{"compound": "fcc Al(100)/tetragonal SnO2(100) contact", "method": "ML-r2SCAN+rVV10 with HSE06 band edges", "remark": "this method failed a lab check", "n-type Schottky barrier height [eV]": -0.60}
{"compound": "H2Se2O7", "space_group": "P-1", "method": "ML-GW (G0W0 from r2SCAN)", "estimated energy band gap [eV]": 6.54}
{"compound": "Ti2Hf6Ga3C4Br", "space_group": "#187", "method": "ML-DFT (r2SCAN)", "heat of formation [eV per atom]": -0.90}
{"compound": "indium phosphide (InP)", "space_group": "#216", "system": "zirconium dopant on an indium site (ZrIn), at the allowed chemical potentials that minimize its formation energy", "method": "ML-r2SCAN+rVV10 with HSE06 band edges", "remark": "further charges may be stable", "formation energy for E_F in the middle of the band gap [eV]": 1.72}
{"compound": "Mg5TiIr6", "space_group": "#42", "system": "(101) face", "method": "ML-RPBE", "RPBE adsorption energy of N [eV]": -0.78}
{"compound": "Ba2Pd3O8", "space_group": "R-3m", "system": "at 300 K", "method": "ML-DFT (r2SCAN)", "isotopically pure κ_ph [W/m-K]": 12.2}
{"compound": "SrB2O3(OH)2", "space_group": "#4", "method": "ML-r2SCAN+rVV10, quasi-harmonic to first order", "mean linear thermal expansion coefficient at room temperature from r2SCAN [ppm/K]": 10.7}
{"compound": "Al2O3(100) (β-gallia type) covered by CuPd(110)", "method": "ML-r2SCAN+rVV10", "remark": "this method failed a lab check", "ideal work of separation [J/m2]": 0.76}